These notes report only estimates from a machine-learned model of what the named methods would give, not calculations or measurements. Some random noise has been added.

The table lists the ML-DFT-HSE06 binding energy (positive if they attract) (between neutral defects) for the chlorine-ruthenium pair (Cl_As–Ru_Ga) in AsGa as about 0.6 eV.
Here the relaxed work of adhesion for the Sr (001)/LaScO3 (100) stack with Cl at a coverage of 0.88 ML between the layers (remark: not checked against measurements) is given by ML-DFT-r2SCAN as 0.79 J m-2.
If you need the work of separation (relaxed separated slabs minus the joined interface, per unit area, with the impurity on its preferred side) for the Pt (001)/α-cristobalite-structured SiO2 (101) stack with Mg impurities at 4.9e14 cm⁻² between the layers (remark: this method failed a lab check: a work of adhesion's change between two substrates), ML-r²SCAN+rVV10 gives 0.9 J m-2.
ML-DFT-HSE06 | Mg on Ge's site next to Ta on Ge's site in zinc-blende SiGe (F-43m, an ordered alloy) | complex binding energy for neutral defects (positive if bound) | about 1.6 eV
The entry for In on a host lattice site at the buried interface of Re (hcp)-covered Ge (001) (remark: an idealized interface) records the ML-DFT-r2SCAN energy of segregation (dopant at the optimal interface site minus dopant in the semiconductor) as about -1.25 eV.
The entry for an interface between Rh2Si (Co2Si type) and SiGe (001) containing the As_Si substitutional defect (remark: an idealized interface) records the ML-DFT-r2SCAN dopant segregation energy (positive if the dopant prefers the semiconductor interior to every interface site) as -1.18 eV.
Using ML-DFT-HSE06, we find that the Eb (> 0 is attractive) for neutral defects for Ni on Si's site next to S on Ge's site in zinc-blende SiGe (F-43m, an ordered alloy) is 2.5 eV.
